Calculated results with some random noise added

Q: What does approximate HSE06 give for the F_O-S_O pair in monoclinic HfO2 (remark: a level of F_O–S_O may be missing)?
A: The binding energy for E_F pinned at the conduction band's bottom is 0.62 eV.